# Neural-network predictions for materials that may not exist

Q: What does ML-r²SCAN give for Sr and W on each other's sites in Sr3WO6 [P21/c] (charge: 0)?
A: The formation energy of a close antisite pair is 4.89 eV.

Q: What does ML-r2SCAN+U give for the cobalt–tantalum anti-site defect pair in cobalt tantalum oxide (CoTa2O6) [No. 1] (charge: 0)?
A: The formation energy of a close antisite pair is 1.38 eV.

Q: What does ML-r²SCAN give for the antimony–boron anti-site defect pair in B3Hf3Sb2 [No. 164] (charge: 0)?
A: The formation energy of a close antisite pair is 4.23 eV.

Task: estimate the ML-r²SCAN result for Ni and Nb on each other's sites in NbNi2 [Fd-3m] (charge: 0).
Answer: formation energy of a close antisite pair 1.16 eV

Q: What does ML-r²SCAN give for the germanium–palladium anti-site defect pair in calcium palladium germanide (CaPdGe) [No. 198] (charge: 0)?
A: The formation energy of a close antisite pair is 1.48 eV.

Q: What does ML-r²SCAN give for the barium–rhodium anti-site defect pair in barium rhodium silicide (BaRhSi) [No. 129] (charge: 0)?
A: The formation energy of a close antisite pair is 5.31 eV.

Q: What does ML-r²SCAN give for the tungsten–antimony anti-site defect pair in CuS3Sb2W2 [No. 11] (charge: 0)?
A: The formation energy of a close antisite pair is 5.24 eV.

Task: estimate the ML-r²SCAN result for Al and Ir on each other's sites in Ir4AlB6 [Cmmm] (charge: 0).
Answer: formation energy of a close antisite pair 1.62 eV

Q: What does ML-r²SCAN give for the aluminum–silicon anti-site defect pair in calcium aluminum silicide (CaAlSi) [No. 187] (charge: 0)?
A: The formation energy of a close antisite pair is 0.53 eV.

Task: estimate the ML-r2SCAN+rVV10 result for K and Cs on each other's sites in Cs2KTlAs2 [Ibam] (charge: 0).
Answer: formation energy of a close antisite pair 0.24 eV

Q: What does ML-r²SCAN give for Zr and Ge on each other's sites in Sc3ZnZr3Ge2 [P-62m] (charge: 0)?
A: The formation energy of a close antisite pair is 2.34 eV.

Q: What does ML-r2SCAN+U give for V and As on each other's sites in Ba2VAsO6 [C2/m] (charge: 0)?
A: The formation energy of a close antisite pair is 0.70 eV.

Task: estimate the ML-r²SCAN result for Sn and Ni on each other's sites in Ti4Ni2Sn4IrPt [P-1] (charge: 0).
Answer: formation energy of a close antisite pair 2.31 eV

Task: estimate the ML-r²SCAN result for Rh and Fe on each other's sites in Zr3Fe2Rh [P4/mmm] (charge: 0).
Answer: formation energy of a close antisite pair -0.08 eV

Q: What does ML-r²SCAN give for Cu and Ga on each other's sites in CuGa2P3 [Imm2] (charge: 0)?
A: The formation energy of a close antisite pair is 0.60 eV.

Q: What does ML-r2SCAN+rVV10 give for the barium–selenium anti-site defect pair in BaGa2S2Se2 [No. 66] (charge: 0)?
A: The formation energy of a close antisite pair is 5.44 eV.

Q: What does ML-r²SCAN give for the carbon–nitrogen anti-site defect pair in C2H5N11O2 [No. 2] (charge: 0)?
A: The formation energy of a close antisite pair is 0.64 eV.

Task: estimate the ML-r²SCAN result for the indium–platinum anti-site defect pair in Cr-In-Ag-Pt compound Cr2In18Ag5Pt4 [No. 227] (charge: 0).
Answer: formation energy of a close antisite pair 1.62 eV

Q: What does ML-r²SCAN give for the strontium–yttrium anti-site defect pair in strontium yttrium lead oxide (SrY2Pb3O10) [No. 11] (charge: 0)?
A: The formation energy of a close antisite pair is 0.72 eV.

Q: What does ML-r²SCAN give for the gallium–cobalt anti-site defect pair in Pr-Co-Ga compound PrCo2Ga [No. 51] (charge: 0)?
A: The formation energy of a close antisite pair is 0.63 eV.

Q: What does ML-r²SCAN give for the palladium–tin anti-site defect pair in Ni-Pd-Sn compound NiPdSn [No. 62] (charge: 0)?
A: The formation energy of a close antisite pair is 1.61 eV.

Task: estimate the ML-r²SCAN result for the copper–tin anti-site defect pair in Ti-Cu-Sn compound TiCuSn [No. 189] (charge: 0).
Answer: formation energy of a close antisite pair 1.13 eV

Q: What does ML-r2SCAN+rVV10 give for the antimony–manganese anti-site defect pair in AsMn3Sb [No. 164] (charge: 0)?
A: The formation energy of a close antisite pair is 2.75 eV.

Q: What does ML-r²SCAN give for the indium–yttrium anti-site defect pair in yttrium indium oxide (Y3In5O12) [No. 230] (charge: 0)?
A: The formation energy of a close antisite pair is 1.33 eV.

Q: What does ML-r²SCAN give for the silicon–scandium anti-site defect pair in scandium silicide (ScSi2) [No. 180] (charge: 0)?
A: The formation energy of a close antisite pair is 3.44 eV.

Q: What does ML-r²SCAN give for the tantalum–indium anti-site defect pair in Ta-In compound TaIn3 [No. 139] (charge: 0)?
A: The formation energy of a close antisite pair is 2.29 eV.

Q: What does ML-r²SCAN give for Ga and Mn on each other's sites in Mn6GaO8 [Fm-3m] (charge: 0)?
A: The formation energy of a close antisite pair is 0.95 eV.

Q: What does ML-r²SCAN give for Hg and Zn on each other's sites in HgZn2S3 [Fdd2] (charge: 0)?
A: The formation energy of a close antisite pair is 0.04 eV.

Task: estimate the ML-r²SCAN result for Ca and Be on each other's sites in Ca2Be3B [Pn-3m] (charge: 0).
Answer: formation energy of a close antisite pair 2.54 eV

Q: What does ML-r²SCAN give for the silver–silicon anti-site defect pair in scandium silver silicide (ScAg2Si2) [No. 139] (charge: 0)?
A: The formation energy of a close antisite pair is 1.14 eV.

Q: What does ML-r²SCAN give for Eu and Li on each other's sites in LiEu4B3N6 [Im-3m] (charge: 0)?
A: The formation energy of a close antisite pair is 1.28 eV.

Task: estimate the ML-r²SCAN result for the cobalt–vanadium anti-site defect pair in Ti-V-Co compound TiVCo2 [No. 31] (charge: 0).
Answer: formation energy of a close antisite pair 0.68 eV